ML-DFT (r2SCAN) predicts that Ca in Al at 800 K has a GB segregation free energy of -1.06 eV.

ML-DFT (r2SCAN) predicts that amorphous Ga36As34Pb30 oxide (remark: a learned potential made the glass) has a static relative permittivity εr of 13.0.

ML-hybrid DFT (HSE06) predicts that fluorine on the oxygen site (FO) in calcium oxalate [#53] (remark: further charges may be stable) has a (+1/0) donor level above the valence band of 2.80 eV.

ML-r2SCAN+U, with HSE06's ε∞ gives Y2AgCuO4 [#187] an εs of 9.6.

ML-r2SCAN+rVV10 gives monolayer SnSe on Zr(0001) an unrelaxed W_sep of 4.22 J/m².

ML-RPBE gives the (102) facet of Cu2SnAlTe4 [#121] an energy of adsorption of CO (GGA-RPBE) of -0.44 eV.

ML-DFT (r2SCAN) predicts that K5Sb8Pd7O33 [#13] has an estimated band gap of 0.00 eV.

ML-r2SCAN+rVV10 gives P-3m1 MgO2H2(0001) on P42/m La2Pd2O5(100) (remark: this method failed a lab check) a work per unit area to separate the interface into two free surfaces of 0.81 J/m².